Neural-network predictions for possibly hypothetical materials (not calculations):

triclinic Na6In6Te2SeS18 (space group P-1, No. 2) by ML-r2SCAN → Tr(κL)/3 of the isotopically pure material at room temperature (BTE, r2SCAN functional) 0.8 W/(m K)
BaTa2Se2S2 (space group Pmm2), temperature: 300 by ML-r2SCAN+rVV10 → Tr(κL)/3 of the isotopically pure material at room temperature (BTE, r2SCAN functional) 6 W/(m K)
hexagonal GaAlP2 (space group P63/mmc, No. 194), for T = 300 K by ML-r2SCAN → isotopically pure lattice thermal conductivity 18 W/(m K)
AgInO2 (space group P63/mmc) by ML-r2SCAN → Tr(κL)/3 of the isotopically pure material at room temperature (BTE, r2SCAN functional) 23 W/(m K)
monoclinic MgFeF4 (space group C2/c, No. 15), for T = 300 K by ML-r2SCAN+U → isotopically pure lattice thermal conductivity 5 W/(m K)
tetragonal SmAsS4 (space group I41/acd, No. 142), for T = 300 K by ML-r2SCAN → isotopically pure lattice thermal conductivity 1.6 W/(m K)
RbScO2 (space group P63/mmc) by ML-r2SCAN → Tr(κL)/3 of the isotopically pure material at room temperature (BTE, r2SCAN functional) 9 W/(m K)
orthorhombic Ba3Sb2O (space group Pbam, No. 55), for T = 300 K by ML-r2SCAN → isotopically pure lattice thermal conductivity 1.1 W/(m K)
SrGaAlSe4 (space group P4/nbm), at 300 K by ML-r2SCAN → isotopically pure lattice thermal conductivity 2.7 W/(m K)
monoclinic MgScBiSe3S (space group C2/m, No. 12), for T = 300 K by ML-r2SCAN+rVV10 → isotopically pure lattice thermal conductivity 1.9 W/(m K)
tetragonal Zn2SnGeP4 (space group I-4, No. 82) by ML-r2SCAN+rVV10 → Tr(κL)/3 of the isotopically pure material at room temperature (BTE, r2SCAN functional) 39 W/(m K)
monoclinic Rb3BP2 (space group C2/c, No. 15), for T = 300 K by ML-r2SCAN+rVV10 → isotopically pure lattice thermal conductivity 0.7 W/(m K)